Surrogate-model predictions

Compound  Theory  Remark  Interfacial work of separation [J/m²]
InTaO<sub>4</sub>(110) with a NbGa<sub>3</sub>(112) overlayer  estimated r2SCAN+rVV10  this method failed a lab check: work of separation  1.34
LaCuO<sub>2</sub>(01-12) with a cubic NbN(100) overlayer  estimated r2SCAN+rVV10  this method failed a lab check: work of separation  1.24
TiGe<sub>2</sub>(111) with a NiS(11-20) overlayer  estimated r2SCAN+rVV10  -  1.52
Fd-3m HfMo2(111) on P6/mmm ZrB2(10-11)  estimated r2SCAN+rVV10  -  4.8
PaN(100) with a Cu(100) overlayer  estimated r2SCAN+rVV10  -  2.49
PbS(100) with a Zr<sub>3</sub>Te(110) overlayer  estimated r2SCAN+rVV10  this method failed a lab check: work of separation  2.8
LuN(100) with a SrY<sub>2</sub>O<sub>4</sub>(001) overlayer  estimated r2SCAN+rVV10  -  2.05
Pm-3m MgAg(100) on Pm-3m ScPt3(111)  estimated r2SCAN+rVV10  -  2.96